Estimates from a network trained on simulations for materials that may not exist (not first-principles results):

ML-r2SCAN gives a (1 0 1̄) slab of Cl2 Eu1 N2 Sr3 [Cm] a VBM depth below vacuum of 1.83 eV.